# ML estimates for real and hypothetical materials (not simulated directly)

With ML-DFT (r2SCAN), we obtain for Cu2ZnAl2 (P4/mbm) an interband ε2 at 1.5 eV of 54.